Surrogate-model predictions

estimated HSE06 predicts that substitutional B on the Ga sublattice paired with a Ga atom occupying an O site in InGaZnO4 (P2/m) (an ordered alloy) (remark: shallow levels aren't counted) has a thermodynamic charge transition level (+1/0) from the valence band of 2.59 eV. ML-predicted HSE06 predicts that one Ag atom in place of a host Si atom with the Ag-on-Si substitution as its nearest neighbour in silicon (remark: shallow levels aren't counted) has a +1/0 thermodynamic level (from VBM) of 0.08 eV. ML-HSE06 predicts that Ga in interstitial configuration, q = -1 in Y3Al5O12 (garnet) has a diffusion barrier of 0.64 eV. ML-estimated HSE06 gives the Zr-on-Hf substitution paired with the As_O substitutional defect at nearest-neighbour distance in polar orthorhombic HfO2 (remark: shallow levels aren't counted) a location of ε(+7/+5) above the valence band edge of 0.96 eV. ML-estimated HSE06 predicts that a vacancy of O next to interstitial N in wurtzite BeO (remark: shallow levels aren't counted) has an energy of the -1/-2 transition above the valence band top of 7.65 eV. estimated HSE06 gives S occupying one As site and substitutional Ag on the Ga site side by side in zinc-blende GaAs (remark: shallow levels aren't counted) a thermodynamic 0/-1 level above the valence band of 0.3 eV. ML-HSE06 gives Ca on Al's site next to Li on Al's site in theta-Al2O3 (C2/m) (remark: shallow levels aren't counted) a position of the -2/-3 level above the VBM of 2.56 eV. ML-predicted HSE06 gives La on Hf's site next to a vacancy of Zr in Hf0.5Zr0.5O2 in hafnia's polar orthorhombic form, with Hf and Zr in alternate (001) planes (remark: shallow levels aren't counted) a transition level above valence band (+1/0) of 0.82 eV. ML-estimated HSE06 gives the 1NN complex of the P-on-W substitution with substitutional Ti on the W site in bulk 2H-WS2 (remark: shallow levels aren't counted) a E(-2/-3) − E_VBM of 1.26 eV. surrogate HSE06 gives hafnium in place of one gallium atom paired with zinc in place of one gallium atom in wurtzite GaN (P63mc) a binding energy (positive if they attract) (between neutral defects) of 3.43 eV. ML-estimated HSE06 gives substitutional Sb on the Mg site adjacent to the Na_Mg substitutional defect in MgO (Fm-3m) (remark: shallow levels aren't counted) a 0/-2 thermodynamic level below the CBM of 0.68 eV. ML-predicted HSE06 gives one Sn atom in place of a host In atom and a single S atom replacing O on neighbouring sites in bixbyite In2O3 (Ia-3) a binding energy of the pair in charge state +3 of -0.85 eV. ML-estimated HSE06 predicts that a B_Sn substitution next to Ta in place of one Sn atom in rutile SnO2 (P42/mnm) has a binding energy (positive if they attract) (B_Sn(0) + Ta_Sn(+1) → B_Sn–Ta_Sn(+1)) of 0.36 eV. estimated HSE06 gives a Mo atom occupying a Ga site next to interstitial H in β-Ga2O3 (C2/m) (remark: shallow levels aren't counted) a ε(+3/+2) − E_V of 1.67 eV. surrogate HSE06 gives N on the As sublattice with a single O atom replacing As as its nearest neighbour in zinc-blende BAs a binding energy (positive if they attract) (N_As(0) + O_As(-1) → N_As–O_As(-1)) of 0.61 eV. ML-predicted HSE06 gives a nearest-neighbor pair of tin at an aluminum site and a Ca_Al substitution in wurtzite AlN (P63mc) (remark: shallow levels aren't counted) a position of the 0/-2 level above the VBM of 4.9 eV.